ML estimates for materials that may not exist (not first-principles results).

At the ML-HSE06+SOC level, the In₀.₂₅Ga₀.₇₅As/Si₀.₂₁₈₇₅Ge₀.₇₈₁₂₅ interface (substrate: GaAs(110)) (remark: this method failed a lab check) shows a CBO (Si₀.₂₁₈₇₅Ge₀.₇₈₁₂₅ − In₀.₂₅Ga₀.₇₅As) of 0.16 eV. According to ML-HSE06+SOC, the Cd₀.₇₅Mg₀.₂₅S/In₀.₅₆₂₅Al₀.₄₃₇₅As interface (substrate: InAs(001)) (remark: this method failed a lab check) has a CBO (In₀.₅₆₂₅Al₀.₄₃₇₅As − Cd₀.₇₅Mg₀.₂₅S) of 0.01 eV. According to ML-HSE06+SOC, the Al₀.₁₂₅Ga₀.₈₇₅N/ZnO interface (substrate: In₀.₃₁₂₅Al₀.₆₈₇₅N(10−10)) (remark: this method failed a lab check) has a CBO (ZnO − Al₀.₁₂₅Ga₀.₈₇₅N) of -0.44 eV. At the ML-HSE06+SOC level, the GaAs₀.₅₆₂₅Sb₀.₄₃₇₅/Zn₀.₅₆₂₅Mg₀.₄₃₇₅Se₀.₃₁₂₅Te₀.₆₈₇₅ interface (substrate: ZnTe(110)) (remark: this method failed a lab check) shows a CBO (Zn₀.₅₆₂₅Mg₀.₄₃₇₅Se₀.₃₁₂₅Te₀.₆₈₇₅ − GaAs₀.₅₆₂₅Sb₀.₄₃₇₅) of 0.99 eV. According to ML-HSE06+SOC, InAs0.25P0.75/InAs0.8125P0.1875 on AlAs0.8125Sb0.1875(110) (remark: this method failed a lab check) has a CBO (InAs₀.₈₁₂₅P₀.₁₈₇₅ − InAs₀.₂₅P₀.₇₅) of -0.24 eV. At the ML-HSE06+SOC level, Zn0.75Mg0.25Se/In0.25Ga0.75P on GaAs0.1875P0.8125(001) (remark: this method failed a lab check) shows a CBO (In₀.₂₅Ga₀.₇₅P − Zn₀.₇₅Mg₀.₂₅Se) of 0.14 eV. At the ML-HSE06+SOC level, the In₀.₃₇₅Al₀.₅₆₂₅Ga₀.₀₆₂₅P/Al₀.₁₂₅Ga₀.₈₇₅As interface (substrate: InP(001)) (remark: this method failed a lab check) shows a CBO (Al₀.₁₂₅Ga₀.₈₇₅As − In₀.₃₇₅Al₀.₅₆₂₅Ga₀.₀₆₂₅P) of -0.22 eV. According to ML-HSE06+SOC, Cd0.9375Mg0.0625S/In0.375Al0.625As on MgS0.3125Se0.6875(001) (remark: this method failed a lab check) has a CBO (In₀.₃₇₅Al₀.₆₂₅As − Cd₀.₉₃₇₅Mg₀.₀₆₂₅S) of 0.76 eV. At the ML-HSE06+SOC level, the Zn₀.₃₁₂₅Cd₀.₆₈₇₅S₀.₂₅Se₀.₅₆₂₅Te₀.₁₈₇₅/Al₀.₇₅Ga₀.₂₅As₀.₅₆₂₅Sb₀.₄₃₇₅ interface (substrate: GaSb(001)) (remark: this method failed a lab check) shows a CBO (Al₀.₇₅Ga₀.₂₅As₀.₅₆₂₅Sb₀.₄₃₇₅ − Zn₀.₃₁₂₅Cd₀.₆₈₇₅S₀.₂₅Se₀.₅₆₂₅Te₀.₁₈₇₅) of 0.73 eV. At the ML-HSE06+SOC level, the InAs₀.₉₃₇₅P₀.₀₆₂₅/In₀.₆₂₅Al₀.₁₂₅Ga₀.₂₅As interface (substrate: GaSb(001)) (remark: this method failed a lab check) shows a CBO (In₀.₆₂₅Al₀.₁₂₅Ga₀.₂₅As − InAs₀.₉₃₇₅P₀.₀₆₂₅) of 0.15 eV. According to ML-HSE06+SOC, the In₀.₆₈₇₅Al₀.₀₆₂₅Ga₀.₂₅As/MgS₀.₃₇₅Se₀.₆₂₅ interface (substrate: GaSb(001)) (remark: this method failed a lab check) has a CBO (MgS₀.₃₇₅Se₀.₆₂₅ − In₀.₆₈₇₅Al₀.₀₆₂₅Ga₀.₂₅As) of 1.25 eV. At the ML-HSE06+SOC level, the Si₀.₄₃₇₅Ge₀.₅₆₂₅/Al₀.₀₆₂₅Ga₀.₉₃₇₅As₀.₇₅Sb₀.₂₅ interface (substrate: Si₀.₃₁₂₅Ge₀.₆₈₇₅(110)) (remark: this method failed a lab check) shows a CBO (Al₀.₀₆₂₅Ga₀.₉₃₇₅As₀.₇₅Sb₀.₂₅ − Si₀.₄₃₇₅Ge₀.₅₆₂₅) of 0.12 eV. At the ML-HSE06+SOC level, Hg0.625Cd0.375Se/Hg0.6875Zn0.25Cd0.0625Se on ZnTe(001) (remark: this method failed a lab check) shows a CBO (Hg₀.₆₈₇₅Zn₀.₂₅Cd₀.₀₆₂₅Se − Hg₀.₆₂₅Cd₀.₃₇₅Se) of 0.03 eV. According to ML-HSE06+SOC, the In₀.₀₆₂₅Al₀.₉₃₇₅P/ZnS₀.₆₈₇₅Se₀.₃₁₂₅ interface (substrate: AlP(001)) (remark: this method failed a lab check) has a CBO (ZnS₀.₆₈₇₅Se₀.₃₁₂₅ − In₀.₀₆₂₅Al₀.₉₃₇₅P) of 0.34 eV. At the ML-HSE06+SOC level, the Hg₀.₆₈₇₅Zn₀.₁₈₇₅Cd₀.₁₂₅S₀.₁₈₇₅Te₀.₈₁₂₅/Hg₀.₁₂₅Mg₀.₈₇₅Te interface (substrate: CdTe(001)) (remark: this method failed a lab check) shows a CBO (Hg₀.₁₂₅Mg₀.₈₇₅Te − Hg₀.₆₈₇₅Zn₀.₁₈₇₅Cd₀.₁₂₅S₀.₁₈₇₅Te₀.₈₁₂₅) of 1.50 eV. At the ML-HSE06+SOC level, the Si₀.₅₉₃₇₅Ge₀.₂₈₁₂₅Sn₀.₁₂₅/Si₀.₂₁₈₇₅Ge₀.₆₈₇₅Sn₀.₀₉₃₇₅ interface (substrate: Ge(110)) (remark: this method failed a lab check) shows a CBO (Si₀.₂₁₈₇₅Ge₀.₆₈₇₅Sn₀.₀₉₃₇₅ − Si₀.₅₉₃₇₅Ge₀.₂₈₁₂₅Sn₀.₁₂₅) of 0.14 eV.